| compound | symmetry | case | theory | remark | result |
|---|---|---|---|---|---|
| amorphous Si0.85Mg0.15OxNy (N/(N+O) = 0.47) | - | - | ML-DFT-r2SCAN | a learned potential made the glass | static k value 7.10 |
| Sc4GeTe3 | P63/mmc | (21-30) facet | ML-DFT-r2SCAN | - | surface energy per unit area 0.81 J m⁻² |
| K2UOSe3 | Immm | - | ML-r²SCAN+rVV10 | - | average electron effective mass 4.2 mₑ |
| amorphous Al66B13Y11Ge10 oxide | - | - | ML-r²SCAN with HSE06's shift | a learned potential made the glass; this method failed a lab check | predicted optical band gap (Tauc) 5.44 eV |
| Cu3Nb7O19 | R-3c | - | ML-r²SCAN+U | - | hole eff. mass 6.4 mₑ |
| NbRu(110)/tetragonal HfO2(101) | - | - | ML-r²SCAN+rVV10 | this method failed a lab check | W_sep 2.24 J m⁻² |
| NaTl2GdF6 | I4/m | (001) surface | ML-DFT-r2SCAN | - | ionization energy 6.54 eV |
| Mg3P2 | Ia-3 | O at the P position | ML-DD-RSH-CAM | further charges may be stable | (+1/0) charge transition level above the VBM 2.17 eV |
| PrGaTe2 | P21/m | (012) facet | ML-r²SCAN+rVV10 | - | surface energy per unit area 0.63 J m⁻² |
| Si0.03125Ge0.96875/Zn0.75Cd0.25S0.4375Te0.5625 on In0.3Ga0.7As(110) | - | - | ML-HSE06 with spin–orbit coupling | this method failed a lab check | VBO (first layer relative to the second layer) 1.03 eV |
| amorphous Ni66W21N13 | - | - | ML-DFT-r2SCAN | a learned potential made the glass | E_form 0.09 eV atom⁻¹ |
| Sr2Pt | P-3m1 | (0001) facet | ML-r²SCAN+rVV10 | - | work function φ 2.73 eV |